Surrogate-model predictions

With surrogate HSE06, we obtain for the In_Si-O_i pair in 4H-SiC a pair binding energy at total charge +1 of 0.91 eV.
Calculations on the N_i defect and Si on the O sublattice side by side in monoclinic HfO2 (space group P21/c) with surrogate HSE06 yield a pair binding energy (Si_O(+4) + N_i(-1) → Si_O–N_i(+3)) of 3.99 eV.